Estimated by a model fitted to DFT

Formula, Space group, Case, Method, Result
hexagonal La2O3, -, Ge_La-Sb_La pair, ML-HSE06, binding energy (positive if they attract) (Ge_La(-1) + Sb_La(-2) → Ge_La–Sb_La(-3)) 0.41 eV
theta-Al2O3, C2/m, complex of I occupying one O site and Sc occupying one Al site at nearest-neighbour separation, estimated HSE06, binding energy with pair and constituents neutral 0.59 eV
monoclinic ZrO2, -, Ga_Zr-K_i complex, ML-HSE06, binding energy with pair and constituents neutral 5.22 eV
α-quartz SiO2, -, Fe_i-H_i complex, ML-HSE06, binding energy associated with Fe_i(0) + H_i(0) → Fe_i–H_i(0) 1.67 eV
h-BN, -, nearest-neighbor pair of an Y atom occupying a B site and F in place of one N atom, estimated HSE06, energy released by the reaction F_N(+2) + Y_B(0) → F_N–Y_B(+2) 2.53 eV
2H-MoS2, P63/mmc, nearest-neighbor pair of substitutional Sc on the Mo sublattice and Re on the Mo site, ML-predicted HSE06, binding energy (positive if they attract) (Re_Mo(+1) + Sc_Mo(-2) → Re_Mo–Sc_Mo(-1)) 0.93 eV
Ge-I, -, complex of phosphorus replacing a germanium atom and a chromium atom at an interstitial site, ML-HSE06, neutral-state association energy 0.27 eV
2H-Se2W, -, complex of an interstitial vanadium atom and a missing Se atom, ML-HSE06, binding energy (positive if they attract) (Fermi level at the conduction band's bottom) 1.7 eV
zinc-blende GaP, -, Cl_P-Se_P complex, ML-HSE06, binding energy of the complex formed via Cl_P(+1) + Se_P(+1) → Cl_P–Se_P(+2) -0.23 eV
HfO2, Pca21, first-neighbour pair formed by Al substituting for Hf and the Li_i defect, estimated HSE06, fixed-charge binding energy (q = +1) 0.6 eV
4H-SiC, P63mc, H_Si-Se_C pair, ML-HSE06, binding energy (positive if they attract) (H_Si(-2) + Se_C(+1) → H_Si–Se_C(-1)) 4.52 eV
α-CaF2, -, C at a F site next to P substituting for F, ML-estimated HSE06, neutral complex dissociation energy 4.43 eV